Estimates, from a fitted model

For each compound: ML-estimated H_V [HV]; ML-estimated Debye temperature [K]; ML-estimated thermal conductivity κ [W/(cm K)]; ML-estimated bulk modulus B [GPa]; ML-estimated volume per atom [Å³/atom]
AgSe: 51, 150, 0.0235, 40.8, 22.7
AuFePdRu: 280, 270, 0.291, 194, 14.48
SiAu3: 310, 160, 0.295, 135, 16.42
In5W: 230, 180, 0.103, 67, 23.8
Ti0.4Pt0.6N: 1100, 410, 0.294, 247, 11.19
TiWZr: 440, 250, 0.196, 143, 18.71
Fe6PtSi6: 1100, 540, 0.059, 199, 11.97
CrGaFeRu: 577, 410, 0.101, 196, 12.84
AgNbS3: 210, 280, 0.0114, 86, 18.57
Nb0.2Ta0.8V2 (I4/mmm): 505, 300, 0.134, 189, 15.26
As11Mg2: 340, 270, 0.0240, 42.1, 23.0
In0.01Ga0.99Sb: 440, 270, 0.198, 56, 28.6
Ni2Rh2Tb (I4/mmm): 360, 300, 0.294, 152, 15.26
As2BeGe: 900, 410, 0.371, 78, 19.59
BSb3 (Cmcm): 410, 230, 0.173, 56, 23.3
FFeS: 390, 360, 0.0447, 66, 14.69
PrSi2Mo2Ge (P4/mmm): 743, 390, 0.119, 138, 17.76
B2FeInMn: 800, 450, 0.102, 144, 10.95
LiSi4: 699, 560, 0.111, 73, 18.56
Fe2.66Rh4.25Ru0.75C2: 682, 370, 0.088, 241, 11.88
NaAs: 170, 240, 0.0138, 26.3, 24.3
EuO4: 440, 300, 0.0296, 62, 13.32
HfNbPr: 210, 180, 0.100, 71, 24.6
Bi1.35Sb0.57Pt0.8S0.2: 270, 170, 0.0079, 83, 25.4
DyH3Se3: 160, 200, 0.0152, 27.7, 18.21
Co1.35Cr0.65FeGe: 654, 400, 0.092, 188, 11.78
SrHfTiNbV: 300, 210, 0.084, 69, 22.1
LaAl0.3Ge1.7: 430, 280, 0.088, 73, 23.3
Ca0.6983Mg2.061Al0.008Si0.2328: 280, 380, 0.225, 36.9, 25.8
SbSe3Tl3 (R3m): 58, 110, 0.00318, 19.2, 29.5
Ga0.05B0.95As: 1800, 630, 3.41, 137, 14.10
Mg0.97Pb0.03: 80, 360, 0.68, 35.8, 23.3